formula  space group  case  method  remark  result
rhombohedral Sn6Mn2O(11-20) slab  R3  -  ML-DFT (r2SCAN)  -  work function φ 4.23 eV
orthorhombic ordered Hf0.25Ti0.75C(110) slab  Cmmm  -  ML-DFT (r2SCAN)  -  surface formation energy 3.35 J m-2
cubic Y2CaSe4  Fd-3m  selenium-site vacancy, under the most favorable growth conditions for the defect  ML-r2SCAN+rVV10 with HSE06 band edges  further charges may be stable  ΔHf (EF = E_VBM + Eg/2) 0.92 eV
ZrO2–La3Ti interface, interfacial oxygen 4.5 nm⁻²  -  -  ML-DFT (r2SCAN)  a learned potential made the glass  rigid work of separation 4.13 J m-2
Al2O3–Ta3Tc interface  -  -  ML-DFT (r2SCAN)  a learned potential made the glass  rigid work of separation 2.93 J m-2
orthorhombic MgAl3V12In3Rh3(111) slab  Pmm2  -  ML-DFT (r2SCAN)  -  surface formation energy 1.97 J m-2
CaYMgNbO6  P21  Si on Mg's site, in the growth that favours it most  ML-r2SCAN with HSE06 band edges  further charges may be stable  ΔHf (EF = E_VBM + Eg/2) -1.26 eV
face-centered cubic Pt(110)/trigonal AlPO4(0001) stack  -  -  ML-r2SCAN+rVV10 with HSE06 band edges  this method failed a lab check  Schottky barrier height for electrons 4.06 eV
amorphous Ga–Sb–Se–S (48 at.% Ga, 14 at.% Sb, 6 at.% Se and 32 at.% S)  -  -  an ML model of a learned potential  -  mass density (ρ) 4.34 g/cc
orthorhombic LaSiAsP2  Pna2_1  phosphorus on the silicon site, under the most favorable growth conditions for the defect  ML-r2SCAN with HSE06 band edges  further charges may be stable  ΔHf (EF = E_VBM + Eg/2) 0.73 eV
hexagonal Zn(0001)/cubic RuAl(110) junction  -  -  ML-r2SCAN+rVV10  this method failed a lab check  work of separation W_sep 2.93 J m-2
monoclinic La3Mg4GaS8Br4  C2/c  -  ML-r2SCAN+rVV10  -  shear modulus 26.0 GPa
tetragonal CaAu2Zn9  I4_1/amd  -  ML-DFT (r2SCAN)  -  bulk modulus B 94 GPa
monoclinic Sr2B2O5(100)/tetragonal SrHCl(001) junction  -  -  ML-r2SCAN+rVV10  this method failed a lab check  work of separation W_sep 0.46 J m-2
monoclinic MoTe2(001)/SiO2(001) (I-42d) stack  -  -  ML-r2SCAN+rVV10 with HSE06 band edges  this method failed a lab check  Schottky barrier height for electrons 3.08 eV
Na2Zn2SiS5  P21  (101) surface, from the bulk band edges  ML-hybrid DFT (HSE06)  -  ionization potential 6.32 eV
tetragonal Ba4Fe2Hf2O11  P4/mmm  -  ML-DFT (r2SCAN)  -  effective mass (holes) 1.18 m_0
largely disordered MoTl on amorphous HfO2 with 7 O/nm² between them  -  -  ML-DFT (r2SCAN)  a learned potential made the glass  rigid work of separation 2.35 J m-2
Sc2ZnIn3BiS10  P3221  S on In's site  ML-r2SCAN with HSE06 band edges  further charges may be stable  transition level ε(-1/0) measured from the VBM 0.81 eV
Zn8GaSi7Bi16  I-4  (213) surface  ML-DFT (r2SCAN)  -  surface formation energy 0.47 J m-2
Sr2Au3Sn5  Cmc21  (110) surface  ML-r2SCAN+rVV10  -  work function φ 3.73 eV
orthorhombic Ba2BiInS5  Cmc2_1  neutral sulfur-site vacancy, S-rich  ML-r2SCAN+rVV10  -  ΔEf 2.34 eV
In0.5Ga0.5P/Al0.25Ga0.75As0.625Sb0.375 heterostructure grown on GaAs(001)  -  -  ML-HSE06 + spin-orbit coupling  this method failed a lab check  conduction-band offset (Al0.25Ga0.75As0.625Sb0.375 minus In0.5Ga0.5P) 0.14 eV
triclinic Al8O21  P-1  -  ML-r2SCAN+U  -  average electron effective mass 4.0 m_0
rhombohedral Y3Si2  R-3  -  ML-DFT (r2SCAN)  -  estimated bandgap 0.00 eV
tetragonal ZnGeP2  I-42d  phosphorus interstitial  ML-hybrid DFT (HSE06)  further charges may be stable  transition level ε(-1/0) measured from the VBM 1.20 eV
C11H11N5O7  P-1  -  ML-hybrid DFT (HSE06)  -  estimated bandgap 3.02 eV
tetragonal MgGa2SiP4  I-4  -  ML-DFT (r2SCAN)  without LO-TO splitting  top zone-centre optical mode 460 1/cm
amorphous silicon zirconium germanium oxide (Si0.51Zr0.27Ge0.22O2)  -  -  ML-r2SCAN+rVV10  a learned potential made the glass  energy of formation -2.85 eV atom⁻¹
tetragonal ZrCo2Sb2  P4/nmm  -  ML-DFT (r2SCAN)  -  plasma frequency ωp 2.89 eV
orthorhombic Te2Rh5(010) slab  Cmmm  -  ML-DFT (r2SCAN)  -  work function φ 4.32 eV
tetragonal WAl7(112) slab  I4/mmm  -  ML-DFT-PBEsol  -  work function φ 4.22 eV